According to an ML model of the study of a defect (r2SCAN+rVV10, against HSE06's band edges), Au on Te's site in Mg3Mn2Be4Te9 (space group I-4m2) (remark: further charges may be stable) has a defect's formation energy in mid-gap, under the growth that favours it of 2.30 eV.